Neural-network predictions for possibly hypothetical materials:

Ba10ScGa4Ag2Pd (Cmcm)
functional: ML-r²SCAN
estimated E_g: 0.0 eV

C12H22O6Zn (P-1)
functional: ML-r2SCAN+rVV10
estimated E_g: 4.5 eV